Calculated results with some random noise added

Formula, Case, Method, Result
m-HfO2, nearest-neighbor pair of a missing O atom and Sc in place of one Hf atom, approximate HSE06, "+2/+1 level, VBM-referenced 0.12 eV"
"Hf0.5Zr0.5O2 in hafnia's polar orthorhombic form, with Hf and Zr in alternate (001) planes", Ti replacing a Hf atom beside Al substituting for Zr, approximate HSE06, binding energy when E_F lies at mid-gap 0.1 eV
silicon, Ge on Si's site next to interstitial N, approximate HSE06, neutral binding energy -0.19 eV
monoclinic ZrO2, O interstitial beside Ti replacing a Zr atom, approximate HSE06, binding energy (positive if they attract) (between neutral defects) -0.05 eV
hexagonal GaN, In on Ga's site next to P on N's site, approximate HSE06, thermodynamic +1/0 level above the valence band 0.3 eV